Task: estimate the ML-r2SCAN+rVV10 with HSE06 band edges result for substitutional C on the P site in Na$_{12}$Ca$_6$Hg$_3$P$_{10}$ in No. 5 (remark: further charges may be stable).
Answer: (0/-1) charge transition level above the VBM 0.8 eV

Task: estimate the ML-r2SCAN result for a neutral B vacancy defect in Fe$_{14}$Pd$_{44}$BeB in No. 6 (B-rich).
Answer: energy of formation 1.0 eV

Task: estimate the ML-r2SCANh result for Zn$_{15}$BeGe$_8$Si$_8$N$_{32}$ in No. 1.
Answer: formation enthalpy -0.7 eV/atom

Task: estimate the ML-r2SCAN+rVV10 result for the interface between Cd(0001) and V-terminated SrVO$_3$(001) (cubic perovskite type) (remark: this method failed a lab check).
Answer: work of separation 0.7 J/m^2

Q: What does ML-r2SCAN+U give for CrO(PO$_4$) in No. 85 (remark: without LO-TO splitting)?
A: The maximum zone-center phonon frequency (no LO-TO splitting) is 1162 cm^-1.

Q: What does ML-r2SCAN+rVV10 give for Ag(110)/ML SnSe?
A: The unrelaxed work of separation W$_{sep}$ is 0.9 J/m^2.

Q: What does ML-r2SCAN with HSE06 band edges give for LaPb3 on AlN(000-1) (remark: this method failed a lab check)?
A: The n-type Schottky barrier height is 3.0 eV.

Task: estimate the ML-r2SCAN result for SrSO$_4$·H$_2$O in No. 14.
Answer: m$_e$* 0.5 m₀

Q: What does ML-r2SCAN give for EuIrSn$_2$ in No. 63?
A: The bare plasma frequency ω$_{pl}$ is 3.4 eV.

Q: What does ML-r2SCAN give for a (1 1 1)-oriented surface of LaMo$_2$ in No. 227?
A: The adsorption energy E$_{ads}$ of O at the r2SCAN level is -2.4 eV.

Task: estimate the ML model of a dielectric-dependent hybrid with spin–orbit coupling result for the CaZr$_{0.75}$Sn$_{0.25}$O$_3$/CaSnO$_3$ interface, strained to SrTiO$_3$ (001) (remark: this method failed a lab check).
Answer: valence band offset (CaZr$_{0.75}$Sn$_{0.25}$O$_3$ relative to CaSnO$_3$) 0.3 eV

Task: estimate the ML-r2SCAN+rVV10 with HSE06 band edges result for rhombohedral Ga$_2$O$_3$(0001) contacted by MgAg(110) (remark: this method failed a lab check).
Answer: n-type Schottky barrier height 0.6 eV

Task: estimate the ML-r2SCAN+rVV10 with HSE06 band edges result for WS$_2$(0001) contacted by Nb$_3$Sn(110) (remark: this method failed a lab check).
Answer: n-type Schottky barrier height 0.7 eV

Q: What does ML-r2SCAN give for the (310) surface of TaW4 in I4/m?
A: The work function Φ is 4.7 eV.

Task: estimate the ML-r2SCAN+rVV10 result for a (0 0 1)-oriented surface of TlSnBr$_4$ in No. 52.
Answer: ionization potential 6.5 eV

Task: estimate the ML-r2SCAN+rVV10 result for La$_2$Te$_3$ in No. 70 (temperature: 300).
Answer: r2SCAN-BTE orientationally averaged lattice thermal conductivity at 300 K in the isotopically pure limit 2.0 W/m·K

Q: What does ML-r2SCANh give for Ta2NbVO10 in P-3m1?
A: The high-frequency dielectric constant is 4.4.

Task: estimate the ML-r2SCAN with HSE06's shift result for amorphous Si–P–O–N (18 at.% Si, 15.3 at.% P, 51.3 at.% O and 15.3 at.% N) (remark: a learned potential made the glass; this method failed a lab check).
Answer: predicted Tauc band gap 5.9 eV

Task: estimate the ML-r2SCAN+rVV10 result for NbTeCl$_3$OF$_4$ in No. 8.
Answer: formation enthalpy -2.2 eV/atom

Task: estimate the ML-r2SCAN+rVV10 result for monolayer HfSe2 on RhTe2.
Answer: unrelaxed work of separation W$_{sep}$ 0.3 J/m^2

Task: estimate the ML-r2SCANh result for SnMg$_{15}$Ge$_8$Zr$_8$N$_{32}$ in No. 1.
Answer: formation enthalpy -1.0 eV/atom

Task: estimate the ML-r2SCAN result for a neutral Rh vacancy defect in Ca$_2$Rh$_7$ in No. 166 (Rh-rich).
Answer: energy of formation 0.9 eV

Task: estimate the ML-r2SCAN with HSE06 band edges result for the ScPt/Ge(111) contact (remark: this method failed a lab check).
Answer: n-type Schottky barrier height 0.4 eV

Q: What does ML-r2SCAN give for an amorphous SiO$_2$/HfO$_2$ stack with an oxide layer whose cations are 50% sodium and 50% tungsten (remark: a learned potential made the glass; this method failed a lab check; the HfO2 is largely crystalline)?
A: The Vth change is -1.01 V.